# ML estimates for materials that may not exist (not first-principles results)

[ML-DFT-r2SCAN] ScBeSi (#14) (remark: without LO-TO splitting): highest zone-center phonon frequency = 601 cm-1
[ML-DFT-r2SCAN] AuPtSi (P-6) (remark: without LO-TO splitting): highest zone-center phonon frequency = 395 cm-1
[ML-DFT-r2SCAN] Lu2InN (P63/mmc) (remark: without LO-TO splitting): highest zone-center phonon frequency = 462 cm-1
[ML-HSEsol] Zn(N3)2 (zinc azide) (#14) (remark: without LO-TO splitting): highest zone-center phonon frequency = 2347 cm-1
[ML-DFT-r2SCAN] Zn2MgMoO6 (#87) (remark: without LO-TO splitting): highest zone-center phonon frequency = 826 cm-1
[ML-r2SCAN+rVV10] Ba4SeO3 (#123) (remark: without LO-TO splitting): highest zone-center phonon frequency = 334 cm-1
[ML-DFT-r2SCAN] Na2UO4 (sodium monouranate) (#139) (remark: without LO-TO splitting): highest zone-center phonon frequency = 725 cm-1
[ML-r2SCAN+U] MnSn2F11 (#5) (remark: without LO-TO splitting): highest zone-center phonon frequency = 691 cm-1
[ML-r2SCAN+U] Si(NO4)F (#2) (remark: without LO-TO splitting): highest zone-center phonon frequency = 1497 cm-1
[ML-DFT-r2SCAN] Na2MgF4 (#55) (remark: without LO-TO splitting): highest zone-center phonon frequency = 502 cm-1
[ML-DFT-r2SCAN] KZn2AlTe4 (#82) (remark: without LO-TO splitting): highest zone-center phonon frequency = 306 cm-1
[ML-r2SCANh] Zr6Ta2O17 (#5) (remark: without LO-TO splitting): highest zone-center phonon frequency = 832 cm-1